Estimated by a model fitted to DFT

ML-r2SCAN+rVV10 gives the monoclinic HfSe₃(10-1)/cubic InP(110) interface a work of separation W_sep of 0.59 J/m^2. ML-r2SCAN+rVV10 predicts that a Zr(0001) coating on wurtzite-type BeO(10−10) (remark: this method failed a lab check: a work of adhesion's change between two substrates) has a work of separation W_sep of 1.24 J/m^2. ML-r2SCAN+rVV10 gives the TiSi₂(010) (Fddd)/hexagonal CdS(0001)A interface (remark: this method failed a lab check: work of separation) a work of separation W_sep of 1.3 J/m^2. ML-r2SCAN+rVV10 predicts that Cmce CoGe2(111) on R-3m KYS2(0001) (remark: this method failed a lab check: work of separation) has a work of separation W_sep of 0.31 J/m^2. ML-r2SCAN+rVV10 predicts that the cubic AlAs(100)/rock-salt MgO(100) interface has a work of separation W_sep of 0.94 J/m^2. ML-r2SCAN+rVV10 gives the cubic ZrC(100)/L12 ThRh₃(100) interface a work of separation W_sep of 3.68 J/m^2. ML-r2SCAN+rVV10 predicts that the orthorhombic ScAlO₃(110)/trigonal BeF₂(10-10) interface has a work of separation W_sep of 2.04 J/m^2. ML-r2SCAN+rVV10 predicts that the fcc Au(111)/rhombohedral Ti₈C₅(01-12) interface has a work of separation W_sep of 2.79 J/m^2. ML-r2SCAN+rVV10 predicts that I4/mcm W2B(211) on Fm-3m Ni(110) has a work of separation W_sep of 4.77 J/m^2. ML-r2SCAN+rVV10 gives the hexagonal AlN(0001)B/hexagonal MoTe₂(0001) interface a work of separation W_sep of 0.55 J/m^2. ML-r2SCAN+rVV10 predicts that the tetragonal CuMnAs(001)/trigonal PtSe₂(0001) interface has a work of separation W_sep of 1.4 J/m^2. ML-r2SCAN+rVV10 predicts that the rutile RuO₂(100)/orthorhombic Sb₂S₃(101) interface (remark: this method failed a lab check: work of separation) has a work of separation W_sep of 0.72 J/m^2.